Approximate values: calculated results with some random noise added.

The binding energy of the complex (positive = bound) for neutral pair from neutral constituents that approximate HSE06 assigns to C on O's site next to Sc on Hf's site in HfZrO4 (Pc, an ordered alloy) is about 2.80 eV.
When 1L-MoSeTe/1L-MoxW1−xS2 (x = 0.5) is treated with approximate r²SCAN+rVV10 with HSE06 band edges, the ΔE_c (MoSeTe relative to Mo0.5W0.5S2) is about 0.8 eV.
Approximate r2SCAN puts the E(solute at interface) − E(solute in bulk Al0.25Ga0.75As) for beryllium sitting on aluminum or gallium sites where the Al0.25Ga0.75As layer meets the underlying GaAs(001) (2D concentration of 0.78×10¹⁴ atoms per cm²) at about 0.00 eV.
The approximate HSE06 data give the energy of the highest-lying transition state in which the impurity atom moves for O-vacancy-assisted migration of O-site Cl in TiO2 (titania) (I4_1/amd, tetragonal, anatase, charge state +3) (remark: The r2SCAN search in 96 sites also met a path whose top is at only about 1.5 eV) as 1.4 eV.
If you need the metastable (-/2-) defect level below the bottom of the conduction band for F on O's site next to F on O's site in Si2N2O (Cmc21), approximate HSE06 gives about 2.79 eV.
The entry for C in place of Sb at the interface of InAs on GaSb(001) (1.33×10¹⁴ per cm²) records the approximate HSE06 energy for Sb-site substitution in the GaSb interior with respect to the main interfacial site as 0.1 eV.
For LaOBr on WSSe, approximate r²SCAN+rVV10 with HSE06 band edges gives the ΔE_c (LaOBr relative to WSSe) as about 0.79 eV.
Using approximate r2SCAN, we find that the binding energy of the complex (positive = bound) for Ca(Al)[-] + Hf(Al)[+] → (Ca(Al)–Hf(Al))[0] for a complex of Al-site Ca and Al-site Hf in wurtzite aluminium nitride is about 0.58 eV.
Applied to a complex of Zn-site Mg and O-site N in InGaZnO4 (indium gallium zinc oxide) (P2/m, monoclinic, ordered alloy), approximate r2SCAN gives the ΔE relative to the closest pair (lowest found, q = -1, d = 5.02 Å) as -0.08 eV.
For the solute segregation energy ΔE_seg referenced to a bulk-like site in Si of the Si0.5Ge0.5/Si(111) heterostructure with an interfacial Ge or Si atom replaced by Pb (2D concentration of 0.65×10¹⁴ atoms per cm²) (remark: the alloy is an ordered stand-in), approximate r2SCAN yields about -0.07 eV.
Density functional theory with approximate r2SCAN puts the E(solute at interface) − E(solute in bulk In0.5Al0.5As) for O in place of As or P at the interface of In0.5Al0.5As on InP(001) (1.43×10¹⁴ per cm²) at about 0.40 eV.
With approximate r2SCAN, the solute segregation energy ΔE_seg referenced to a bulk-like site in Si for Pb in place of Ge or Si at the interface of Ge on Si(110) (1.59×10¹⁴ per cm²) is about 0.0 eV.
Q: What is the approximate r²SCAN (Ansatz, on VASP's structure, k points: 4) segregation energy relative to the bulk for sample 5 of the contact of amorphous Ti0.50Si0.50 on silicon with Si replaced by B at plane 3, site 1 (4 Si neighbours)? A: about -1.08 eV.
Approximate r2SCAN puts the vacancy–solute binding energy (positive values indicate attraction) for Mg migration by the vacancy mechanism in Ta (Im-3m, bcc, on Ta's site, paired with a vacancy of Ta) at 0.27 eV.
For a complex of O-site Cl and O-site F in α-aluminium oxide (R-3c, rhombohedral), the approximate HSE06 metastable (0/-) defect level above the top of the valence band is 7.67 eV.
Within approximate HSE06+SOC, the ΔE_v (ZnO relative to Mg0.0625Cd0.125Zn0.8125O) for a ZnO/Mg0.0625Cd0.125Zn0.8125O heterostructure (substrate: ZnO(0001)) (remark: this method failed a lab check: barrier for holes) comes to -0.1 eV.
System: Sn in place of Ge or Si at the interface of Ge on Si0.25Ge0.75(001) (1.59×10¹⁴ per cm²) (remark: the alloy is an ordered stand-in); functional: approximate r2SCAN; energy for Ge-site substitution in the Si0.25Ge0.75 interior with respect to the main interfacial site: about 0.05 eV.
